Machine-learning estimates, not calculations

We ran surrogate HSE06 on interstitial Li next to interstitial N in monoclinic HfO2 (P21/c) and found that its pair binding energy at total charge 0 is 0.64 eV.